Throughout this document, values are a machine-learned model's estimates of what the named functional would produce, not calculations or measurements. Some random noise has been added.

ML-predicted HSE06 hybrid DFT complex binding energy (sum of the two neutral formation energies minus that of the neutral pair) for the first-neighbour pair formed by the Cl adatom and an added Na atom on top of the layer in 1L WSe₂: 3.00 eV.
Entry for the Pt_Sr–Br_O pair in tetragonal strontium titanium oxide (I4/mcm): ML-predicted HSE06 hybrid DFT binding energy (positive if they attract) (between neutral defects) = about 1.9 eV.
The ML-predicted HSE06 hybrid DFT functional places the binding energy (positive if they attract) (between neutral defects) for the complex formed by Be replacing Zr and the Na interstitial in HfZrO4 (Pc, monoclinic, ordered mixed crystal) at about 6.0 eV.
The value we adopt for the ML-predicted HSE06 hybrid DFT binding energy (drop in energy from two distant neutral defects to one neutral pair) of the nearest-neighbour pair of a vacancy on the W sublattice and a single Sc atom replacing W in 1L WS₂ is about 0.4 eV.
The ML-predicted HSE06 hybrid DFT number for the binding energy E_b (neutral pair from neutral constituents, isolated defects minus complex) of the Ni-Ru pair (Ni_i–Ru_i) in anatase (TiO2) is 0.5 eV.
With exchange and correlation described by ML-predicted HSE06 hybrid DFT, the E_bind (neutral pair from neutral constituents, positive = bound) for a Ge substitutional on Cd complexed with interstitial vanadium in cadmium telluride (CdTe) is about 1.8 eV.
For a system consisting of N on O's site next to interstitial S in bixbyite In2O3 (Ia-3), the ML-predicted HSE06 hybrid DFT pairing energy for neutral defects (energy cost of separating the pair) is 2.3 eV.
For reference, the ML-predicted HSE06 hybrid DFT binding energy (positive if they attract) (between neutral defects) for a pair made of Si incorporated on the O sublattice and Ni incorporated on the Al sublattice (SiO–NiAl) in corundum (Al₂O₃) is 4.5 eV.
The binding energy (positive if they attract) (between neutral defects) that ML-predicted HSE06 hybrid DFT assigns to Bi_O-V_O in cuprite (cuprous oxide) is 1.3 eV.
With the ML-predicted HSE06 hybrid DFT functional, the pairing energy for neutral pair from neutral constituents (positive means attraction) for a vacancy of Al next to interstitial Mn in zinc-blende AlAs (F-43m) works out to about 4.2 eV.
As for one Mg atom in place of a host W atom immediately neighbouring a single Sc adatom in 1L WS₂, the pairing energy (isolated neutral defects minus neutral pair, positive if bound) with ML-predicted HSE06 hybrid DFT comes out at 4.31 eV.
With exchange and correlation described by ML-predicted HSE06 hybrid DFT, the binding energy (drop in energy from two distant neutral defects to one neutral pair) for the Li-on-Mo substitution immediately neighbouring an added Ta atom on top of the layer in 1L MoSe₂ is 4.75 eV.
According to ML-predicted HSE06 hybrid DFT, the pairing energy (isolated neutral defects minus neutral pair, positive if bound) for 1L MoTe₂ with an added Nb atom on top of the layer sitting right next to an adsorbed Ni atom equals 2.3 eV.
Method: ML-predicted HSE06 hybrid DFT; property: binding energy (cost of moving the two defects far apart, all species neutral); structure: one Zn atom adsorbed on the sheet next to a single Br atom replacing Se in 1L WSe₂; value: about 2.2 eV.
With ML-predicted HSE06 hybrid DFT, the binding energy (neutral pair relative to its separate neutral parts, positive if bound) for Hf on the W sublattice directly beside Ni occupying one W site in 1L WS₂ is 0.7 eV.
In the ML-predicted HSE06 hybrid DFT description of a complex of H substituting for O and a C interstitial defect in monoclinic HfO<sub>2</sub>, the binding energy (positive if they attract) (between neutral defects) is 0.76 eV.
Note that the ML-predicted HSE06 hybrid DFT pair binding energy (neutral defects, positive means attraction) for a Be-on-Zn substitution next to the Ti interstitial in InGaZnO$_4$ (IGZO) (P2/m, #10, an ordered alloy) is 1.3 eV.
[ML-predicted HSE06 hybrid DFT] The E_b (energy released on pairing) for neutral pair from neutral constituents for a boron interstitial paired with a sulfur interstitial (B(i)–S(i)) in anatase (titania) is about 1.91 eV.
